compound  symmetry  theory  arithmetic mean of the phonon frequencies [1/cm]
Cu4O3Sr  Pbcn  ML-r2SCAN meta-GGA  251
BBa2CaN3  P4/mmm  ML-r2SCAN meta-GGA  334
Bi2Cu4O9  P1  ML-r2SCAN meta-GGA  319
VPdS  Pnma  ML-r2SCAN meta-GGA  211
α-Na3O4U  -  ML-r2SCAN+U  278
holmium tantalate  P2/c  ML-r2SCAN meta-GGA  363
Hf2Se3S  Pmn21  ML-r2SCAN+rVV10  157
GeGaS  C2/m  ML-r2SCAN+rVV10  203
SrBa2F6  I4/mmm  ML-r2SCAN meta-GGA  193
FeGa2O4  I4_1/amd  ML-r2SCAN+U  361
CoBeO2  Pna21  ML-r2SCAN meta-GGA  463
Bi2(SeO4)(WO3)2  C2/c  ML-r2SCAN meta-GGA  340